Machine-learning estimates, not calculations

## monoclinic HfO2, Li in place of one Hf atom paired with a Zr atom occupying a Hf site
estimated HSE06 results
pair binding energy (Li_Hf(-3) + Zr_Hf(0) → Li_Hf–Zr_Hf(-3)): 0.09 eV

## BN [#216], phosphorus on the nitrogen site paired with the vanadium interstitial
estimated HSE06 results
association energy ((P(N)-vanadium(i))^{0} from P(N)^{0} + vanadium(i)^{0}, energy cost of separating the pair): 0.79 eV

## α-Al2O3, complex of substitutional Mg on the Al site and the Na interstitial at nearest-neighbour separation
ML-HSE06 results
neutral-state association energy: 7.92 eV

## α-quartz SiO2, first-neighbour pair formed by the Na_i defect and the Re-on-Si substitution
surrogate HSE06 results
fixed-charge binding energy (q = +1): 0.33 eV

## diamond, complex of W on the C sublattice and the B_C substitutional defect at nearest-neighbour separation
ML-HSE06 results
binding energy, neutral complex from neutral partners: 5.15 eV

## germanium, complex of nitrogen in place of one germanium atom and zirconium replacing a germanium atom
surrogate HSE06 results
binding energy (positive if they attract) (between neutral defects): 1.16 eV

## 4H-SiC [P63mc], substitutional O on the C sublattice next to Sb in place of one Si atom
ML-predicted HSE06 results
neutral complex dissociation energy: 1.73 eV

## wurtzite GaN, Nb_Ga-V_Ga complex
estimated HSE06 results
binding energy (positive if they attract) (Nb_Ga(+2) + v_Ga(0) → Nb_Ga–v_Ga(+2)): 0.88 eV